Machine-learning estimates, not calculations

Crystal	Theory	Remark	Result
Zr$_2$Ni(101) [I4/mcm]/NdSe(100) [Fm-3m]	estimated r2SCAN+rVV10	-	work of interfacial separation 1.91 J/m^2
Ir(111) [Fm-3m]/ScPt$_3$(111) [Pm-3m]	estimated r2SCAN+rVV10	-	work of interfacial separation 4.28 J/m^2
Y$_2$C$_3$(100) [I-43d]/NbO(100) [Pm-3m]	estimated r2SCAN+rVV10	-	work of interfacial separation 2.56 J/m^2
P-3m1 PtTe2(0001) on Fm-3m Ni(110)	estimated r2SCAN+rVV10	-	work of interfacial separation 2.36 J/m^2
R3m NiS(11-20) on I4/mcm Mo2B(001)	estimated r2SCAN+rVV10	-	work of interfacial separation 3.46 J/m^2
LaPt$_2$(100) [Fd-3m]/HfO$_2$(001) [P4$_2$/nmc]	estimated r2SCAN+rVV10	this method failed a lab check: work of separation	work of interfacial separation 1.59 J/m^2
YPt$_3$(111) [Pm-3m]/Fe$_2$O$_3$(0001) [R-3c]	estimated r2SCAN+rVV10	this method failed a lab check: work of separation	work of interfacial separation 2.42 J/m^2
MoS$_2$(0001) [P6$_3$/mmc]/YOF(0001) [R-3m]	estimated r2SCAN+rVV10	-	work of interfacial separation 0.31 J/m^2
Pm-3n Mo3Ga(110) on P42/mnm V8N(100)	estimated r2SCAN+rVV10	-	work of interfacial separation 5.72 J/m^2
Y(0001) in contact with HfO$_2$(001) (baddeleyite type)	estimated r2SCAN+rVV10	this method failed a lab check: a work of adhesion's change between two substrates	work of separation (WoS) 2.34 J/m^2
Sn(100) in contact with HfO$_2$(210) (polar orthorhombic hafnia type)	estimated r2SCAN+rVV10	this method failed a lab check: a work of adhesion's change between two substrates	work of separation (WoS) 0.8 J/m^2
NbSb$_2$(20-1) [C2/m]/Tc(0001) [P6$_3$/mmc]	estimated r2SCAN+rVV10	-	work of interfacial separation 2.9 J/m^2
Sn(100) on Ti-ended Ti2AlC(0001) (211 MAX structure)	estimated r2SCAN+rVV10	this method has passed no lab check, and failed one on pairs that react	work of separation (WoS) 3.4 J/m^2
Au(111) in contact with CrB-type TaB(101)	estimated r2SCAN+rVV10	this method has passed no lab check, and failed one on pairs that react	work of separation (WoS) 2.88 J/m^2
AcH$_2$(111) [Fm-3m]/Ta$_2$C(01-11) [P-3m1]	estimated r2SCAN+rVV10	-	work of interfacial separation 1.86 J/m^2
Ga(010) on SiO2(100) (rutile structure)	estimated r2SCAN+rVV10	this method failed a lab check: a work of adhesion's change between two substrates	work of separation (WoS) 0.24 J/m^2